1. CaAgP$_{3}$O$_{9}$ (021) surface (P$\bar{1}$, no. 2), from the bulk band edges: ML-hybrid DFT (HSE06) ionization energy 8.08 eV
2. interface of SiGe (Ge fraction 0.46875) with SiGe (Ge fraction 0.25) (substrate: Si(001)): ML-HSE06 + SOC (remark: this method failed a lab check) conduction band offset (Si$_{0.75}$Ge$_{0.25}$ relative to Si$_{0.53125}$Ge$_{0.46875}$) -0.08 eV
3. Nb$_{12}$MoO$_{33}$ (C2, no. 5): ML-DFT (r2SCAN) (remark: without LO-TO splitting) highest Γ-point phonon frequency 994 1/cm
4. amorphous silicon yttrium hafnium strontium oxynitride (Y/(Si+Y+Hf+Sr) = 0.19, Hf/(Si+Y+Hf+Sr) = 0.18, Sr/(Si+Y+Hf+Sr) = 0.1, N/(N+O) = 0.5): ML-r2SCAN+rVV10 (remark: a learned potential made the glass) ρ 4.85 g cm⁻³
5. Y$_{2}$SeO$_{6}$ (P2$_{1}$/c, no. 14): ML-DFT (r2SCAN) electron band mass 1.02 m_e
6. cubic KBr (100)/tetragonal BaS$_{3}$ (001) heterojunction: ML-r2SCAN+rVV10 with HSE06 band edges valence band offset (KBr relative to BaS$_{3}$) -0.32 eV
7. TaMn$_{3}$InMo$_{3}$O$_{16}$ (F$\bar{4}$3m, no. 216), at a temperature of 300 K: ML-r2SCAN+U κ$_{L}$ (isotopically pure) 1.94 W/(m K)
8. amorphous SiO$_{2}$/HfO$_{2}$ with a mixed-oxide dipole layer (50% Bi, 50% Na): ML-DFT (r2SCAN) (remark: a learned potential made the glass; this method failed a lab check; the HfO2 is largely crystalline) Vth change -1.258 V